Estimates, from a fitted model

ML-estimated modulus of rigidity [GPa]
GdNd$_2$Sb$_2$As: 39.6
Mg$_{0.4}$Zn$_{1.6}$Si$_{0.44}$Ge$_{0.55}$Bi$_{0.01}$: 44.5
Zn4P2O: 45.7
Mn2AlSi2: 89
Ti$_2$SiN: 117
CdFe2Pb4F18: 21.4
RhMg$_2$Cs$_2$F$_9$: 28.6
Ni$_4$Sb$_{9.78}$Sn$_{2.22}$: 40.3
Zr0.9Cr0.1N0.935: 149
Sn$_{2.04}$Ni$_4$Sb$_{9.96}$: 40.5
CeSr$_2$S$_4$: 27.5
CaZnC$_2$O$_6$: 43.8
W$_6$Co$_5$Fe: 107
Cu$_2$Ga$_{0.09}$Ge$_{0.91}$Se$_3$: 21.8
Hf$_3$AlC$_2$: 122
MoSe: 24.9